# Machine-learning estimates for known or invented materials (not first-principles results)

KAu(PO4)F (space group P212121), (001) surface, from the bulk band edges; ML-hybrid DFT (HSE06); E_vac − E_VBM: 8.00 eV
CdAl₄O₇ (space group C2/c); ML-DFT (r2SCAN); r2SCAN electronic dielectric constant: 2.89